# Properties predicted by machine learning for materials that may not exist (not calculations)

Task: estimate the ML-r2SCAN result for Ni3Be2ZnGe (Cmcm).
Answer: electron-phonon resistivity at 300 K 12.3 μΩ-cm

Q: What does ML-r2SCAN give for Lu3InSe2 (I4/mmm)?
A: The electron-phonon resistivity at 300 K is 32.2 μΩ-cm.

Q: What does ML-r2SCAN give for Zr3ScN3 (Cmcm)?
A: The electron-phonon resistivity at 300 K is 43.7 μΩ-cm.

Q: What does ML-PBEsol give for ScGe (Cmcm)?
A: The electron-phonon resistivity at 300 K is 21.6 μΩ-cm.

Task: estimate the ML-r2SCAN result for ScRuPt (P-62m).
Answer: electron-phonon resistivity at 300 K 50 μΩ-cm

Q: What does ML-PBEsol give for Mg5S4 (I4/mmm)?
A: The electron-phonon resistivity at 300 K is 32.5 μΩ-cm.

Q: What does ML-PBEsol with spin–orbit coupling give for Zr5AlPb3 (P63/mcm)?
A: The electron-phonon resistivity at 300 K is 75 μΩ-cm.

Q: What does ML-r2SCAN give for TiCuAl (Cmcm)?
A: The electron-phonon resistivity at 300 K is 30.5 μΩ-cm.

Q: What does ML-r2SCAN give for Ti4TeS (P-31m)?
A: The electron-phonon resistivity at 300 K is 89 μΩ-cm.

Task: estimate the ML-r2SCAN result for V6Cr6Ge3Si (Pa-3).
Answer: electron-phonon resistivity at 300 K 55 μΩ-cm

Task: estimate the ML-r2SCAN result for NdAuAl (Pnma).
Answer: electron-phonon resistivity at 300 K 79 μΩ-cm

Q: What does ML-r2SCAN give for La3Ge4Si2 (C2/m)?
A: The electron-phonon resistivity at 300 K is 44.9 μΩ-cm.

Task: estimate the ML-PBEsol result for LiMn2V8Fe3 (P-1).
Answer: electron-phonon resistivity at 300 K 41.3 μΩ-cm

Q: What does ML-r2SCAN give for Pd3GeSe (Pmc21)?
A: The electron-phonon resistivity at 300 K is 62 μΩ-cm.

Q: What does ML-PBEsol give for La2Zn (P4/mmm)?
A: The electron-phonon resistivity at 300 K is 74 μΩ-cm.

Q: What does ML-r2SCAN give for Ba2YPd4Sn3 (P-4m2)?
A: The electron-phonon resistivity at 300 K is 66 μΩ-cm.

Q: What does ML-r2SCAN give for Y10Sc5Sn8As3S4 (Immm)?
A: The electron-phonon resistivity at 300 K is 66 μΩ-cm.

Task: estimate the ML-r2SCAN result for FrIn2 (I4/mmm).
Answer: electron-phonon resistivity at 300 K 51 μΩ-cm

Task: estimate the ML-r2SCAN result for Sc4Ni3Pt9 (P63).
Answer: electron-phonon resistivity at 300 K 42.4 μΩ-cm

Q: What does ML-r2SCAN give for CaRu2AuB (I4mm)?
A: The electron-phonon resistivity at 300 K is 31.2 μΩ-cm.

Q: What does ML-r2SCAN give for LiYNi2P2 (P-3m1)?
A: The electron-phonon resistivity at 300 K is 20.8 μΩ-cm.

Q: What does ML-PBEsol with spin–orbit coupling give for RuTe3 (P21/m)?
A: The electron-phonon resistivity at 300 K is 78 μΩ-cm.

Task: estimate the ML-r2SCAN result for La2Pd3Sn5 (Ibam).
Answer: electron-phonon resistivity at 300 K 44.8 μΩ-cm

Q: What does ML-PBEsol give for Rh2CrBa (P-1)?
A: The electron-phonon resistivity at 300 K is 116 μΩ-cm.

Q: What does ML-r2SCAN give for ZrTi2Co9 (R-3m)?
A: The electron-phonon resistivity at 300 K is 66 μΩ-cm.

Task: estimate the ML-PBEsol with spin–orbit coupling result for W3Mn (I4/mmm).
Answer: electron-phonon resistivity at 300 K 23.3 μΩ-cm

Task: estimate the ML-PBEsol result for ZrMoBN (Cmcm).
Answer: electron-phonon resistivity at 300 K 25.0 μΩ-cm

Task: estimate the ML-PBEsol result for BaAg6Ge2 (P4/mmm).
Answer: electron-phonon resistivity at 300 K 14.8 μΩ-cm

Q: What does ML-r2SCAN give for HfNbB4 (P6/mmm)?
A: The electron-phonon resistivity at 300 K is 7.4 μΩ-cm.

Q: What does ML-r2SCAN give for La9Ta20Ga5Ni6 (P63mc)?
A: The electron-phonon resistivity at 300 K is 211 μΩ-cm.

Q: What does ML-PBEsol give for Ga3Se (Pnma)?
A: The electron-phonon resistivity at 300 K is 46.0 μΩ-cm.

Task: estimate the ML-PBEsol result for Ba2Mn5GaCuSi3 (P321).
Answer: electron-phonon resistivity at 300 K 164 μΩ-cm